Rough figures, taken from calculations and perturbed at random

formula & case & functional & remark & migration energy (within the (0 0 1) plane) [eV] \\
\hline
wurtzite GaN & interstitial La atom [+3] & approximate r2SCAN & In r2SCAN a form with the displaced host atom further from the guest, or the host further rearranged, lies up to 0.8 eV below the lowest compact form & 1.24 \\